Learned estimates of DFT results for known or invented materials

## AlNaS2 [I-42d, #122], neutral v(S), S-rich conditions
ML-DFT (r2SCAN) results
energy of formation: 4.02 eV

## CdCu2HgS2Se2 [C2, #5], neutral v(Se), Se-rich conditions
ML-r2SCAN+rVV10 results
energy of formation: 1.11 eV

## IrO4Ta [I41md, #109], neutral v(Ir), Ir-rich conditions
ML-DFT (r2SCAN) results
energy of formation: 0.19 eV

## OSiZr3 [Cmcm, #63], neutral v(O), O-rich conditions
ML-DFT (PBEsol) results
energy of formation: 5.82 eV

## WZn2 [Pmn21, #31], neutral v(Zn), Zn-rich conditions
ML-r2SCAN+rVV10 results
energy of formation: 1.44 eV

## CoMnNi3Pt4 [Cm, #8], neutral v(Pt), Pt-rich conditions
ML-DFT (r2SCAN) results
energy of formation: 1.62 eV

## Pb3PoO4Br2 [Amm2], neutral O vacancy, O-rich
ML-DFT (r2SCAN) results
energy of formation: 2.82 eV

## Mg2RhZn [Fm-3m, #225], neutral v(Mg), Mg-rich conditions
ML-DFT (r2SCAN) results
energy of formation: 0.96 eV

## Cs4PbCl6 [R-3c], neutral Cl vacancy, Cl-rich
ML-r2SCAN+rVV10 results
energy of formation: 4.11 eV

## C8Hf7 [P-1, #2], neutral v(C), C-rich conditions
ML-DFT (r2SCAN) results
energy of formation: 0.52 eV

## P2Pd2S5Sc6Se7 [C2, #5], neutral v(P), P-rich conditions
ML-r2SCAN+rVV10 results
energy of formation: 2.14 eV

## F3Sc [R-3c, #167], neutral v(Sc), Sc-rich conditions
ML-DFT (r2SCAN) results
energy of formation: 16.49 eV

## Ba7Bi2KSbTe3 [P21/m, #11], neutral v(K), K-rich conditions
ML-DFT (r2SCAN) results
energy of formation: 1.48 eV

## AsBiRu2Tl [C222, #21], neutral v(Ru), Ru-rich conditions
ML-DFT (r2SCAN) results
energy of formation: 0.26 eV

## SbSe3Tl3 [P213, #198], neutral v(Se), Se-rich conditions
ML-r2SCAN+rVV10 results
energy of formation: 1.71 eV

## InPd3Y4 [Fm-3, #202], neutral v(In), In-rich conditions
ML-DFT (r2SCAN) results
energy of formation: 2.00 eV

## O5Pb3Ti [P21/m, #11], neutral v(O), O-rich conditions
ML-DFT (r2SCAN) results
energy of formation: 3.90 eV

## HfSi [Pnma, #62], neutral v(Hf), Hf-rich conditions
ML-DFT (r2SCAN) results
energy of formation: 3.71 eV

## C3OS2Y6 [C2/m, #12], neutral v(C), C-rich conditions
ML-DFT (r2SCAN) results
energy of formation: 0.84 eV

## BaO12Sr3Ti4 [I4mm, #107], neutral v(Sr), Sr-rich conditions
ML-DFT (r2SCAN) results
energy of formation: 9.40 eV

## ScZr4N5 [C2/m], neutral N vacancy, N-rich
ML-DFT (r2SCAN) results
energy of formation: 3.69 eV

## B5CoFe2Mg8Sn2 [P1, #1], neutral v(B), B-rich conditions
ML-DFT (r2SCAN) results
energy of formation: 1.76 eV

## Ga2MnO10Se3 [Pm, #6], neutral v(Ga), Ga-rich conditions
ML-DFT (r2SCAN) results
energy of formation: 5.86 eV

## Ba4H6HfLa2O12Ti5 [P-3m1, #164], neutral v(O), O-rich conditions
ML-DFT (r2SCAN) results
energy of formation: 6.20 eV